Properties predicted by machine learning for materials that may not exist (not simulated directly):

## Cs3Mg2HgF9 (P-3m1)
ML-r2SCAN and HSE06 results
static dielectric constant κ: 7.8

## K2GeZrS4 (C2/c)
ML-r2SCAN and r2SCAN+rVV10 results
static dielectric constant κ: 25.0

## KRbCrPCO7 (I-4m2, tetragonal)
ML-r2SCAN+U and HSE06 results
static dielectric constant κ: 6.30

## NiI2 (C2/c, monoclinic)
ML-r2SCAN and r2SCAN+rVV10 results
static dielectric constant κ: 7.4